Estimates, from a fitted model

# ML-estimated Debye temperature [kelvin]; ML-estimated thermal conductivity [W/(m K)]; ML-estimated enthalpy of formation [eV per atom]; ML-estimated modulus of elasticity [GPa]; ML-estimated shear modulus G [GPa]
Ga2SiSe is 324 7.1 -0.36 88 35.4
intermetallic MnSn is 295 8.5 -0.09 107 42.3
intermetallic Ho0.06La0.94 is 146 9.3 -0.04 37.6 14.9
Ti0.44Si2Mo0.56 is 713 21.3 -0.49 347 147
MgBaClF is 261 5.1 -2.66 53 21.2
Ti5Rh3 is 389 19.5 -0.63 190 71
neodymium cobalt germanide NdCo9Ge4 is 380 6.1 -0.31 186 70
tantalum iron telluride TaFeTe is 244 5.3 -0.21 111 42.6
In4P6S7 is 238 2.71 -0.46 48.5 19.5
intermetallic EuCsSn (No. 186) is 125 0.98 -0.58 22.9 9.3
yttrium tin germanide Y2SnGe2 is 283 11.2 -0.80 102 38.9
intermetallic Pb0.98Bi1.02Pd is 150 13.1 -0.22 58 20.1
intermetallic Zn6La3Zr3Hg is 236 10.9 -0.38 90 33.9
Zr2.68Ni2Ge0.32 is 315 8.3 -0.56 150 53
intermetallic GdPdW5 is 275 14.1 -0.06 231 87
sodium hafnium beryllium arsenide Na10Hf2Be9As12 is 307 3.31 -0.54 68 27.9
intermetallic NbTlCu is 262 13.5 0.10 149 56
Zn0.58Cd0.42S is 276 5.1 -0.91 68 24.8
Ta0.75Fe1.23P0.25Te3 is 182 1.35 -0.32 54 21.5
zirconium aluminum nitride Zr2AlN is 537 28.3 -1.22 244 99
yttrium copper antimonide Y2Cu12Sb7 (No. 174) is 261 13.7 -0.29 101 37.2
CrSI (No. 59) is 217 4.20 -0.76 40.9 16.8
indium platinum sulfide InPtS is 275 5.00 -0.61 129 50
intermetallic YOsBi3 is 161 4.06 -0.27 77 28.7
Gd2Ge4B6Pt (No. 166) is 420 13.2 -0.49 198 82
intermetallic V0.94Ta0.06 (No. 229) is 355 22.5 -0.06 107 43.7
intermetallic BaGd2Ga9 is 273 13.3 -0.54 96 39.5
Hg2SiO4 is 227 2.37 -1.60 69 25.8
W0.8P0.2 is 324 14.1 -0.16 330 125
SrCdAg4 is 202 50.0 -0.19 63 23.0
strontium gallium aluminum germanide SrGa0.59Al0.41Ge is 279 11.6 -0.56 85 36.0
Zr2CoSeY2 is 278 1.83 -0.76 106 39.8